Machine-learning estimates for real and hypothetical materials:

We ran ML-r²SCAN+rVV10 on Ag2 Ge1 Mg1 Se4 (I-42m, no. 121) and found that its shear modulus is 13 GPa.

We ran ML-r2SCAN meta-GGA on La(HCO2)3 (R3m, no. 160) and found that its shear modulus is 28 GPa.

We ran ML-DFT (PBEsol) on Ca2 La9 N7 Sn3 (P-6m2, no. 187) and found that its shear modulus is 38 GPa.

When Au1 Ga3 La2 Sn4 (P-4m2, no. 115) is calculated with ML-r2SCAN meta-GGA, the shear modulus is 14 GPa.